These calculated values have been blurred a little, so none is exact

Formula	Space group	Case	Method	Remark	Result
zinc-blende GaSb	-	+1 state of interstitially diffusing Hf, unpaired electrons: 3	approximate HSE06	If the spin changes on the way, to 1 unpaired electrons, the barrier in r2SCAN could be as low as 1.19 eV	migration barrier (in all three dimensions) 1.41 eV
ZrO2	-	substitutional F on the O sublattice diffusing with a O vacancy in charge state +1, monoclinic	approximate r2SCAN	-	energy barrier for diffusion (excluding formation) (within the (1 0 0) plane) 2.07 eV
anatase TiO2	-	F on interstitial sites in the -1 charge state	approximate HSE06	-	rate-limiting migration barrier (in all three dimensions) 0.27 eV
SiC	-	P interstitial, q = +3, 3C	approximate HSE06	In r2SCAN a form with the displaced host atom further from the guest, or the host further rearranged, lies up to 0.5 eV below the lowest compact form	diffusion barrier (in all three dimensions) 1.98 eV
Sc2O3	Ia-3	migration of interstitial germanium, bixbyite, charge 0	approximate HSE06	-	migration barrier (in all three dimensions) 0.9 eV
SiGe	F-43m	migration of interstitial Br, ordered zinc-blende, charge -1	approximate HSE06	-	kinetic barrier to long-range diffusion (in all three dimensions) 1.48 eV